Machine-learning estimates, not calculations

{"formula": "β-Co (111) deposited on Ir3Ge7 (110)", "xc": "estimated r2SCAN+rVV10", "work of separation [J/m²]": 3.27}
{"formula": "CuAl (11-2) deposited on Y5Ge3 (10-10)", "xc": "estimated r2SCAN+rVV10", "work of separation [J/m²]": 2.84}
{"formula": "P63/m Nb3S4(10-10) on I-42m V3S(101)", "xc": "estimated r2SCAN+rVV10", "work of separation [J/m²]": 2.08}
{"formula": "platinum digermanide (110) deposited on Y2BiO2 (001)", "xc": "estimated r2SCAN+rVV10", "work of separation [J/m²]": 2.35}
{"formula": "Hf3Si2 (100) deposited on aluminum diboride (0001)", "xc": "estimated r2SCAN+rVV10", "work of separation [J/m²]": 3.79}
{"formula": "hafnium monosilicide (110) deposited on YCu5 (10-10)", "xc": "estimated r2SCAN+rVV10", "work of separation [J/m²]": 2.88}
{"formula": "lanthanum fluorosulfide (001) deposited on Bi2TeO5 (100)", "xc": "estimated r2SCAN+rVV10", "work of separation [J/m²]": 0.49}
{"formula": "Pt5Se4 (001) deposited on lanthanum bismuthide (100)", "xc": "estimated r2SCAN+rVV10", "work of separation [J/m²]": 1.27}